Surrogate-model predictions

- α-quartz SiO2 [P3221], Na on Si's site next to Zn on Si's site: ML-estimated hybrid DFT (HSE06) complex binding energy (Fermi energy at the conduction band edge, energy released on pairing) -2.8 eV
- wurtzite AlN [P6$_{3}$mc], Re-Fe pair ($\mathrm{Re_{Al}}$–$\mathrm{Fe_{Al}}$): ML-predicted hybrid DFT (HSE06) (remark: shallow levels aren't counted) charge-state transition level (0/1-) referenced to the VBM 3.69 eV
- diamond cubic Si [Fd-3m], Li-Cl pair ($\mathrm{Li_{i}}$–$\mathrm{Cl_{Si}}$): estimated hybrid DFT (HSE06) (remark: shallow levels aren't counted) charge-state transition level (2+/1+) referenced to the VBM 0.5 eV
- monoclinic Ga$_{2}$O$_{3}$, N-Mo pair ($\mathrm{N_{O}}$–$\mathrm{Mo_{Ga}}$): ML-hybrid DFT (HSE06) (remark: shallow levels aren't counted) charge-state transition level (1+/0) referenced to the VBM 2.61 eV
- cubic Y$_{2}$O$_{3}$, W-Ge pair ($\mathrm{W_{Y}}$–$\mathrm{Ge_{Y}}$): surrogate hybrid DFT (HSE06) complex binding energy (($\mathrm{Ge_{Y}}$–$\mathrm{W_{Y}}$)$^{4-}$ from $\mathrm{Ge_{Y}}^{3-}$ + $\mathrm{W_{Y}}^{1-}$, energy released on pairing) 0.57 eV
- monoclinic HfO$_{2}$, S-C pair ($\mathrm{S_{O}}$–$\mathrm{C_{Hf}}$): surrogate hybrid DFT (HSE06) (remark: shallow levels aren't counted) charge-state transition level (8+/6+) referenced to the VBM 0.3 eV
- zinc blende GaAs, interstitial Fe diffusion, neutral charge state: surrogate hybrid DFT (HSE06) migration barrier 0.54 eV
- ZrSiO$_{4}$ [I4$_{1}$/amd], vacancy-Sn pair ($\mathrm{V_{O}}$–$\mathrm{Sn_{Zr}}$): estimated hybrid DFT (HSE06) complex binding energy (($\mathrm{Sn_{Zr}}$–$\mathrm{V_{O}}$)$^{1-}$ from $\mathrm{Sn_{Zr}}^{1-}$ + $\mathrm{V_{O}}^{0}$, energy released on pairing) 1.54 eV